Surrogate-model predictions

| formula | functional | work of separation [J/m²] |
|---|---|---|
| cubic Ac(111)/cubic Sr3SnO(110) stack | surrogate r2SCAN+rVV10 | 0.82 |
| P-6m2 MoP(10-10) on P63/mmc CuS(0001) | surrogate r2SCAN+rVV10 | 1.63 |